Estimated by a model fitted to DFT

Formula; Space group; System; Theory; Remark; Result
HfO2; Pca21; B on Hf's site next to P on Hf's site; estimated DFT-HSE06; -; complex binding energy (EF = Ev + Eg/2, positive means attraction) 1.05 eV
2H-aluminum nitride; -; Liᵢ-Hᵢ pair; estimated DFT-HSE06; -; complex binding energy (n-type limit, EF = Ec, positive means attraction) 0.82 eV
diamond cubic silicon; -; Co_Si-Al_Si pair; surrogate DFT-HSE06; -; complex binding energy ((Al_Si-Co_Si)⁻¹ formed from Al_Si⁻¹ + Co_Si⁰, positive means attraction) 0.27 eV
cubic gallium arsenide; -; Ti_Ga-Ga_As pair; surrogate DFT-HSE06; -; complex binding energy (neutral pair from neutral constituents, positive means attraction) 1.05 eV
α-quartz silica; -; Ga_O-C_O pair; surrogate DFT-HSE06; -; complex binding energy ((C_O-Ga_O)⁺³ formed from C_O⁺² + Ga_O⁺¹, positive means attraction) 2.6 eV
4H-silicon carbide; -; Zn_C-Al_Si pair; surrogate DFT-HSE06; -; complex binding energy (neutral pair from neutral constituents, positive means attraction) 1.59 eV
zircon-type hafnium silicate; -; N_O-In_Hf pair; ML-estimated DFT-HSE06; -; complex binding energy (EF = Ev + Eg/2, positive means attraction) -0.42 eV
tungstenite (tungsten disulfide); P6₃/mmc, No. 194; Re_W-Hf_W pair; ML-predicted DFT-HSE06; -; complex binding energy ((Hf_W-Re_W)⁰ formed from Hf_W⁻¹ + Re_W⁺¹, positive means attraction) 0.62 eV
corundum (alumina); -; Oᵢ-Cl_O pair; ML-DFT-HSE06; shallow levels aren't counted; (+3/+2) thermodynamic transition level below the conduction band edge 7.96 eV
sinoite (disilicon dinitride oxide); -; Naᵢ-Nᵢ pair; ML-predicted DFT-HSE06; -; complex binding energy ((Nᵢ-Naᵢ)⁻¹ formed from Nᵢ⁻² + Naᵢ⁺¹, positive means attraction) 2.69 eV
monoclinic ordered Hf₀.₅Zr₀.₅O₂; Pc, No. 7; Sr_Hf-Cu_Zr pair, long-range-ordered alloy; surrogate DFT-HSE06; shallow levels aren't counted; (-3/-4) thermodynamic transition level below the conduction band edge 3.25 eV
GaSb; F-43m; Ca migration by the interstitial mechanism, zinc-blende, charge +2; ML-predicted DFT-HSE06; -; migration barrier 1.33 eV